Estimates, from a fitted model

# ML-estimated volume per atom [Å³]; ML-estimated energy of formation [eV per atom]
RbLi2CoF6 is 12.83, -2.80
C2H5As3N4OCl4 is 15.99, -0.27
Rb2Co3V2O8(OH)2 is 13.24, -1.84
Tb3Ag13B2 is 17.72, -0.15
CsRb2PdF5 is 20.4, -2.52
Bi6Br3O7F is 18.67, -1.39
YCu3(OH)6F3 is 9.67, -1.67
BaSn4 is 30.1, -0.45
KZrHgS3 is 25.1, -1.37
AlNi2CO3F5 is 10.84, -2.38
SiZn4Se6 is 22.9, -0.80
Nd2Ge2O7 is 13.26, -2.90
CsVH2O2F4 is 14.72, -2.32
Ta2Zn5O10 is 11.26, -2.36
RbHfP is 28.7, -0.77
monoclinic Ag7Eu2B13H4O28 (C2/c, No. 15) is 10.72, -2.10
Sr2GeS2Te2 is 29.1, -1.39
CuO6Cs8H12 is 20.4, -0.98
Li4Fe3Y3ClO12 is 11.78, -2.58
Mn3Ga2Sn3Se3O18 is 13.47, -1.64
Sr5Ta2Br2S9 is 26.3, -1.92
monoclinic LiNbSiO5 (P2_1/c, No. 14) is 11.56, -2.93
monoclinic CrSiGeHO6 (C2/c, No. 15) is 10.23, -2.27
Sr4EuB10H7O24 is 10.32, -2.55